Compound  Functional  Remark  CBM of the second layer relative to the first layer [eV]
β-(Al0.75Ga0.25)2O3–β-Al1.25In0.25Ga0.5O3 heterointerface, coherently strained to (010)-oriented β-AlGaO3  an ML model of a dielectric-dependent hybrid with spin–orbit coupling  this method failed a lab check  -0.84
β-(Al0.375Ga0.625)2O3–β-Al0.5In0.25Ga1.25O3 heterointerface, coherently strained to (−201)-oriented β-Al1.25Ga0.75O3  an ML model of a dielectric-dependent hybrid with spin–orbit coupling  this method failed a lab check  -0.41
Ba0.5Sr0.5HfO3–La0.5Bi0.5In0.5Y0.5O3 heterointerface, coherently strained to (001)-oriented BaZr0.25Ge0.75O3  an ML model of a dielectric-dependent hybrid with spin–orbit coupling  this method failed a lab check  -0.53
β-Al1.5Ga0.5O3/β-AlGaO3 on β-Al0.5Ga1.5O3(−201)  an ML model of a dielectric-dependent hybrid with spin–orbit coupling  this method failed a lab check  -0.39
PbTiO3/Ba0.5Sr0.5Zr0.25Ti0.75O3 on Ba0.5Ca0.5TiO3(001)  an ML model of a dielectric-dependent hybrid with spin–orbit coupling  this method failed a lab check  0.04
β-(Al0.75In0.25)2O3–β-AlGaO3 heterointerface, coherently strained to (−201)-oriented β-Al0.5Ga1.5O3  an ML model of a dielectric-dependent hybrid with spin–orbit coupling  this method failed a lab check  -0.10
β-Al0.25In0.25Ga1.5O3–β-(Al0.25Ga0.75)2O3 heterointerface, coherently strained to (001)-oriented β-In0.5Ga1.5O3  an ML model of a dielectric-dependent hybrid with spin–orbit coupling  this method failed a lab check  0.26
Ba0.5Pb0.5Hf0.25Sn0.75O3–AgTaO3 heterointerface, coherently strained to (001)-oriented SrTi0.75Ge0.25O3  an ML model of a dielectric-dependent hybrid with spin–orbit coupling  this method failed a lab check  -0.58
SrSn0.75Ge0.25O3–SrSnO3 heterointerface, coherently strained to (001)-oriented K0.5Ag0.5Ta0.75Sb0.25O3  an ML model of a dielectric-dependent hybrid with spin–orbit coupling  this method failed a lab check  0.29
PbTiO3–PbHfO3 heterointerface, coherently strained to (001)-oriented LaScO3  an ML model of a dielectric-dependent hybrid with spin–orbit coupling  this method failed a lab check  0.84
KNbO3–KSbO3 heterointerface, coherently strained to (001)-oriented PrScO3  an ML model of a dielectric-dependent hybrid with spin–orbit coupling  this method failed a lab check  -1.73
SrZr0.25Ti0.75O3/Ba0.5Sr0.5GeO3 on SrTiO3(001)  an ML model of a dielectric-dependent hybrid with spin–orbit coupling  this method failed a lab check  -1.92
β-(Al0.125Ga0.875)2O3–β-Ga2O3 heterointerface, coherently strained to (010)-oriented β-Al1.5Ga0.5O3  an ML model of a dielectric-dependent hybrid with spin–orbit coupling  this method failed a lab check  -0.28
K0.5Ag0.5TaO3–KNbO3 heterointerface, coherently strained to (001)-oriented NaTa0.5Nb0.5O3  an ML model of a dielectric-dependent hybrid with spin–orbit coupling  this method failed a lab check  -0.82
PbGeO3–Ba0.5Sr0.5TiO3 heterointerface, coherently strained to (001)-oriented YGaO3  an ML model of a dielectric-dependent hybrid with spin–orbit coupling  this method failed a lab check  1.83
LaScO3–La0.5Y0.5LuO3 heterointerface, coherently strained to (001)-oriented PbHfO3  an ML model of a dielectric-dependent hybrid with spin–orbit coupling  this method failed a lab check  0.75
KTa0.5Sb0.5O3/SrTiO3 on SrSn0.5Ti0.5O3(001)  an ML model of a dielectric-dependent hybrid with spin–orbit coupling  this method failed a lab check  -0.96
BaZr0.25Ti0.75O3/KNb0.75Sb0.25O3 on NaTaO3(001)  an ML model of a dielectric-dependent hybrid with spin–orbit coupling  this method failed a lab check  -0.48
β-Al0.5In0.5GaO3–β-Ga2O3 heterointerface, coherently strained to (−201)-oriented β-Ga2O3  an ML model of a dielectric-dependent hybrid with spin–orbit coupling  this method failed a lab check  -0.10
LaAl0.75Sc0.25O3–CaHf0.25Sn0.75O3 heterointerface, coherently strained to (001)-oriented LaScO3  an ML model of a dielectric-dependent hybrid with spin–orbit coupling  this method failed a lab check  -1.11
Ba0.5Ca0.5SnO3/Ca0.5Pb0.5Hf0.75Ti0.25O3 on Ba0.5Sr0.5TiO3(001)  an ML model of a dielectric-dependent hybrid with spin–orbit coupling  this method failed a lab check  1.03
Y0.5Bi0.5ScO3–PbSnO3 heterointerface, coherently strained to (001)-oriented LaScO3  an ML model of a dielectric-dependent hybrid with spin–orbit coupling  this method failed a lab check  -1.30
PbZr0.5Ti0.5O3–Ba0.5Sr0.5ZrO3 heterointerface, coherently strained to (001)-oriented SrTiO3  an ML model of a dielectric-dependent hybrid with spin–orbit coupling  this method failed a lab check  1.05
β-(In0.25Ga0.75)2O3–β-(Al0.25Ga0.75)2O3 heterointerface, coherently strained to (010)-oriented β-Al0.5In0.25Ga1.25O3  an ML model of a dielectric-dependent hybrid with spin–orbit coupling  this method failed a lab check  0.92
BiYO3–BaHf0.75Sn0.25O3 heterointerface, coherently strained to (001)-oriented SrZrO3  an ML model of a dielectric-dependent hybrid with spin–orbit coupling  this method failed a lab check  1.20
NaNbO3–SrHf0.5Ti0.5O3 heterointerface, coherently strained to (001)-oriented Sr0.5Pb0.5Hf0.5Sn0.5O3  an ML model of a dielectric-dependent hybrid with spin–orbit coupling  this method failed a lab check  1.18
KNbO3–PbHf0.5Sn0.5O3 heterointerface, coherently strained to (001)-oriented Ba0.5Ca0.5HfO3  an ML model of a dielectric-dependent hybrid with spin–orbit coupling  this method failed a lab check  1.04
PbZr0.75Ti0.25O3–LaScO3 heterointerface, coherently strained to (001)-oriented Ba0.5Sr0.5HfO3  an ML model of a dielectric-dependent hybrid with spin–orbit coupling  this method failed a lab check  2.02
PbSnO3–K0.5Na0.5NbO3 heterointerface, coherently strained to (001)-oriented K0.5Ag0.5TaO3  an ML model of a dielectric-dependent hybrid with spin–orbit coupling  this method failed a lab check  -0.61
Ba0.5Ca0.5SnO3–LaLuO3 heterointerface, coherently strained to (001)-oriented LaScO3  an ML model of a dielectric-dependent hybrid with spin–orbit coupling  this method failed a lab check  3.71
Ba0.5Sr0.5TiO3–KNbO3 heterointerface, coherently strained to (001)-oriented Sr0.5Pb0.5HfO3  an ML model of a dielectric-dependent hybrid with spin–orbit coupling  this method failed a lab check  -0.47
BiYO3–BaSnO3 heterointerface, coherently strained to (001)-oriented LaScO3  an ML model of a dielectric-dependent hybrid with spin–orbit coupling  this method failed a lab check  -1.90